Estimates, from a fitted model

Columns: ML-estimated thermal conductivity κ [W m⁻¹ K⁻¹]; ML-estimated modulus of compression [GPa]; ML-estimated mean atomic volume [Å³/atom]
Zr0.81Ti0.19CoSb = 11.5 130 18.3
TiGeO4 = 4.97 220 10.1
Y3GeP3 = 3.44 90 22
Cd6SiTe2S6 = 0.98 45 26
RbAg5Te3 [#136] = 0.190 35 27
As2IrC3O3F13 = 1.21 11 14.7
CrIO = 5.8 30 20
NdO2 [#225] = 5.6 160 13.7
BaZn1.2Cd0.8P2 = 2.26 57 23
GaGeS3 = 2.54 40 21
BaAl2AgAsP2 = 1.80 57 23
Bi6.75Sb2.25Br2 = 0.53 34 34
GaTe3 = 1.12 25 32
K0.03Rb0.97F = 1.71 28 23
In0.45Ir0.98Sb0.45Zr1.12 = 4.11 160 19.4
Ba5Si2As6 = 1.17 40 31
Mo3Se = 10.4 190 15.9
K0.4Cs0.6Br = 0.97 14 41
YAsS = 3.45 90 20
In6BiS4 = 1.29 38 26
Mn3Al2Te6 = 2.07 29 30
Sm2Ge2O7 = 2.56 140 13.2
GeC = 536 200 11.9
PtI = 15.9 35 27
S9Ta2Zn4 = 1.75 35 21
YbAl0.9Sn2.1C3 = 14.1 90 16.7
Ba5B3BrS9 = 0.87 35 26
Sr2ErClO3 = 2.30 80 17.9
Ba2Mg8Ge5 = 2.66 47 24
NaFe1.95Rh0.05As2 = 2.60 48 17.5
Bi4Ti3Zn3 = 2.22 70 22
TiSiO4 [#141] = 8.1 220 10.0